# Neural-network predictions for possibly hypothetical materials (not simulated directly)

At the ML-DFT-r2SCAN level, Ir$_{3}$Be in contact with ZrO$_{2}$ (remark: a learned potential made the glass; this method failed a lab check) shows an effective gate work function φ$_{m}$,eff of 4.6 eV.

According to ML-DFT-r2SCAN, crystalline HfTaN2 on amorphous HfSiO4 (remark: a learned potential made the glass; this method failed a lab check) has an effective gate work function φ$_{m}$,eff of 4.7 eV.

At the ML-DFT-r2SCAN level, largely disordered NiTl on amorphous HfO2 with 7 O/nm² between them (remark: a learned potential made the glass; this method failed a lab check) shows an effective gate work function φ$_{m}$,eff of 5.0 eV.

At the ML-DFT-r2SCAN level, Fe$_{3}$Pt in contact with Al$_{2}$O$_{3}$ (remark: a learned potential made the glass; this method failed a lab check) shows an effective gate work function φ$_{m}$,eff of 4.7 eV.

At the ML-DFT-r2SCAN level, AlPd in contact with ZrO$_{2}$, interfacial oxygen 7 nm⁻² (remark: a learned potential made the glass; this method failed a lab check) shows an effective gate work function φ$_{m}$,eff of 4.1 eV.

At the ML-DFT-r2SCAN level, Os$_{3}$Sc in contact with SiO$_{2}$ (remark: a learned potential made the glass; this method failed a lab check) shows an effective gate work function φ$_{m}$,eff of 3.7 eV.

According to ML-DFT-r2SCAN, BeRu in contact with Al$_{2}$O$_{3}$ (remark: a learned potential made the glass; this method failed a lab check) has an effective gate work function φ$_{m}$,eff of 4.2 eV.

At the ML-DFT-r2SCAN level, Sr3Pd on amorphous HfSiO4 (remark: a learned potential made the glass; this method failed a lab check) shows an effective gate work function φ$_{m}$,eff of 3.6 eV.

At the ML-DFT-r2SCAN level, Hf$_{3}$V in contact with HfO$_{2}$, interfacial oxygen 7 nm⁻² (remark: a learned potential made the glass; this method failed a lab check) shows an effective gate work function φ$_{m}$,eff of 3.5 eV.

At the ML-DFT-r2SCAN level, CoTi on amorphous ZrO2 (remark: a learned potential made the glass; this method failed a lab check) shows an effective gate work function φ$_{m}$,eff of 3.9 eV.

At the ML-DFT-r2SCAN level, crystalline TaTiC$_{2}$ in contact with ZrO$_{2}$, interfacial oxygen 7 nm⁻² (remark: a learned potential made the glass; this method failed a lab check) shows an effective gate work function φ$_{m}$,eff of 3.7 eV.

At the ML-DFT-r2SCAN level, largely disordered Zr$_{3}$Ni in contact with HfSiO$_{4}$, interfacial oxygen 7 nm⁻² (remark: a learned potential made the glass; this method failed a lab check) shows an effective gate work function φ$_{m}$,eff of 3.8 eV.